These calculated values have been blurred a little, so none is exact

[approximate HSE] HfZrO₄ (Pc), C replacing O paired with C replacing O, atomically ordered alloy (remark: the host may rearrange around C_O–C_O(+6); C_O–C_O(+6) may not be converged; a level of C_O–C_O may be missing): transition level above valence band (+6/+4) = 2.02 eV
[approximate HSE] monoclinic HfO₂ (P2₁/c), In replacing Hf paired with Si replacing Hf (remark: the host may rearrange around In_Hf–Si_Hf(+1); the host may rearrange around In_Hf–Si_Hf(+2)): transition level above valence band (+2/+1) = 0.1 eV